ML-r²SCAN with hybrid band edges gives the interface between amorphous Al$_{2}$Ba$_{2}$S$_{5}$ and GaN (remark: a learned potential made the glass; this method failed a lab check) a conduction band offset (insulator minus the semiconductor) of 1.7 eV.
ML-r²SCAN with hybrid band edges predicts that the interface between amorphous Y$_{0.9}$Be$_{0.1}$O$_{1.45}$ and WS$_{2}$ monolayer (remark: a learned potential made the glass; this method failed a lab check) has a conduction band offset (insulator minus the semiconductor) of 3.2 eV.
ML-r²SCAN with hybrid band edges gives amorphous Lu0.9Al0.1O1.5 on 4H-SiC (remark: a learned potential made the glass; this method failed a lab check) a conduction band offset (insulator minus the semiconductor) of 0.1 eV.
ML-r²SCAN with hybrid band edges predicts that the interface between amorphous Al$_{0.9}$Y$_{0.1}$O$_{0.91}$N$_{0.39}$ and GaN (remark: a learned potential made the glass; this method failed a lab check) has a conduction band offset (insulator minus the semiconductor) of 1.8 eV.
ML-r²SCAN with hybrid band edges predicts that the interface between amorphous Hf$_{0.7}$P$_{0.3}$O$_{2.15}$ and 4H-SiC (remark: a learned potential made the glass; this method failed a lab check) has a conduction band offset (insulator minus the semiconductor) of 1.8 eV.
ML-r²SCAN with hybrid band edges gives the interface between amorphous Ti$_{0.8}$Mg$_{0.2}$O$_{1.54}$N$_{0.17}$ and 4H-SiC (remark: a learned potential made the glass; this method failed a lab check) a conduction band offset (insulator minus the semiconductor) of -0.6 eV.
ML-r²SCAN with hybrid band edges predicts that the interface between amorphous Sc$_{2}$O$_{3}$ and SiGe$_{3}$ (remark: a learned potential made the glass; this method failed a lab check) has a conduction band offset (insulator minus the semiconductor) of 2.3 eV.
ML-r²SCAN with hybrid band edges gives amorphous Zn0.8Nd0.2O1.1 on GaN (remark: a learned potential made the glass; this method failed a lab check; 4f levels left out) a conduction band offset (insulator minus the semiconductor) of -0.2 eV.
ML-r²SCAN with hybrid band edges gives the interface between amorphous Y$_{0.8}$Zr$_{0.2}$O$_{1.6}$ and 4H-SiC (remark: a learned potential made the glass; this method failed a lab check) a conduction band offset (insulator minus the semiconductor) of 0.1 eV.
ML-r²SCAN with hybrid band edges gives amorphous Ta0.6Ge0.4O2.3 on monolayer WSe2 (remark: a learned potential made the glass; this method failed a lab check) a conduction band offset (insulator minus the semiconductor) of 0.4 eV.
ML-r²SCAN with hybrid band edges gives amorphous Al0.9Mg0.1O1.45 on InP (remark: a learned potential made the glass; this method failed a lab check) a conduction band offset (insulator minus the semiconductor) of 2.8 eV.
ML-r²SCAN with hybrid band edges gives the interface between amorphous Sm$_{2}$Si$_{2}$O$_{7}$ and MoSe$_{2}$ monolayer (remark: a learned potential made the glass; this method failed a lab check; 4f levels left out) a conduction band offset (insulator minus the semiconductor) of 2.6 eV.
ML-r²SCAN with hybrid band edges predicts that the interface between amorphous Zn$_{0.6}$Mg$_{0.4}$O and GaN (remark: a learned potential made the glass; this method failed a lab check) has a conduction band offset (insulator minus the semiconductor) of -0.2 eV.
ML-r²SCAN with hybrid band edges predicts that amorphous Ta0.8Ti0.2N1.6 on GaN (remark: a learned potential made the glass; this method failed a lab check) has a conduction band offset (insulator minus the semiconductor) of 0.2 eV.
ML-r²SCAN with hybrid band edges gives amorphous Y0.9Nb0.1O1.6 on InAs (remark: a learned potential made the glass; this method failed a lab check) a conduction band offset (insulator minus the semiconductor) of 3.1 eV.
ML-r²SCAN with hybrid band edges gives the interface between amorphous Sn$_{0.7}$Sc$_{0.3}$O$_{1.13}$N$_{0.48}$ and GaN (remark: a learned potential made the glass; this method failed a lab check) a conduction band offset (insulator minus the semiconductor) of -0.6 eV.
ML-r²SCAN with hybrid band edges gives the interface between amorphous Ta$_{0.9}$Sc$_{0.1}$O$_{2.4}$ and SiGe (remark: a learned potential made the glass; this method failed a lab check) a conduction band offset (insulator minus the semiconductor) of 1.0 eV.
ML-r²SCAN with hybrid band edges predicts that the interface between amorphous TbO$_{0.91}$N$_{0.39}$ and Ge (remark: a learned potential made the glass; this method failed a lab check; 4f levels left out) has a conduction band offset (insulator minus the semiconductor) of 1.6 eV.
ML-r²SCAN with hybrid band edges gives the interface between amorphous Ta$_{0.8}$Bi$_{0.2}$O$_{2.3}$ and 4H-SiC (remark: a learned potential made the glass; this method failed a lab check) a conduction band offset (insulator minus the semiconductor) of 0.3 eV.
ML-r²SCAN with hybrid band edges predicts that the interface between amorphous Si$_{0.8}$Nd$_{0.2}$O$_{1.38}$N$_{0.35}$ and GaN (remark: a learned potential made the glass; this method failed a lab check; 4f levels left out) has a conduction band offset (insulator minus the semiconductor) of 3.0 eV.
ML-r²SCAN with hybrid band edges predicts that the interface between amorphous Si$_{0.7}$Ti$_{0.3}$O$_{2}$ and Si$_{3}$Ge (remark: a learned potential made the glass; this method failed a lab check) has a conduction band offset (insulator minus the semiconductor) of 1.6 eV.
ML-r²SCAN with hybrid band edges gives the interface between amorphous Ti$_{0.6}$Ca$_{0.4}$O$_{1.6}$ and GaN (remark: a learned potential made the glass; this method failed a lab check) a conduction band offset (insulator minus the semiconductor) of 1.2 eV.
ML-r²SCAN with hybrid band edges predicts that the interface between amorphous Lu$_{0.7}$Ti$_{0.3}$O$_{1.65}$ and GaN (remark: a learned potential made the glass; this method failed a lab check) has a conduction band offset (insulator minus the semiconductor) of 1.3 eV.
ML-r²SCAN with hybrid band edges predicts that the interface between amorphous Zn$_{0.7}$B$_{0.3}$O$_{0.84}$N$_{0.21}$ and InAs (remark: a learned potential made the glass; this method failed a lab check) has a conduction band offset (insulator minus the semiconductor) of 2.0 eV.
ML-r²SCAN with hybrid band edges gives the interface between amorphous NdYO$_{3}$ and 3C-SiC (remark: a learned potential made the glass; this method failed a lab check; 4f levels left out) a conduction band offset (insulator minus the semiconductor) of 2.6 eV.
ML-r²SCAN with hybrid band edges gives the interface between amorphous Ga$_{0.5}$Be$_{0.5}$O$_{1.07}$N$_{0.12}$ and GaN (remark: a learned potential made the glass; this method failed a lab check) a conduction band offset (insulator minus the semiconductor) of 1.2 eV.
ML-r²SCAN with hybrid band edges predicts that the interface between amorphous Al$_{0.8}$Tm$_{0.2}$O$_{1.29}$N$_{0.14}$ and GaN (remark: a learned potential made the glass; this method failed a lab check; 4f levels left out) has a conduction band offset (insulator minus the semiconductor) of 2.1 eV.
ML-r²SCAN with hybrid band edges gives the interface between amorphous Ho$_{0.9}$Ge$_{0.1}$O$_{1.55}$ and 4H-SiC (remark: a learned potential made the glass; this method failed a lab check; 4f levels left out) a conduction band offset (insulator minus the semiconductor) of 0.0 eV.
ML-r²SCAN with hybrid band edges gives the interface between amorphous Lu$_{0.6}$Be$_{0.4}$O$_{1.3}$ and GaN (remark: a learned potential made the glass; this method failed a lab check) a conduction band offset (insulator minus the semiconductor) of 1.8 eV.
ML-r²SCAN with hybrid band edges predicts that the interface between amorphous Ti$_{0.9}$Mg$_{0.1}$O$_{1.9}$ and Ge$_{7}$Sn (remark: a learned potential made the glass; this method failed a lab check) has a conduction band offset (insulator minus the semiconductor) of 1.5 eV.
ML-r²SCAN with hybrid band edges predicts that amorphous B2Ca2O5 on monolayer MoTe2 (remark: a learned potential made the glass; this method failed a lab check) has a conduction band offset (insulator minus the semiconductor) of 3.0 eV.
ML-r²SCAN with hybrid band edges gives the interface between amorphous Lu$_{0.6}$Ge$_{0.4}$O$_{1.7}$ and GaN (remark: a learned potential made the glass; this method failed a lab check) a conduction band offset (insulator minus the semiconductor) of 1.4 eV.